* Bi4Na9Ni2Rb in P4/mmm: ML-r2SCAN+rVV10, quasi-harmonic to first order average linear CTE at room temperature (r2SCAN) 35 ppm/°C
* AsIrMgO6 in P-31c: ML-DFT-r2SCAN m_h* 2.6 m0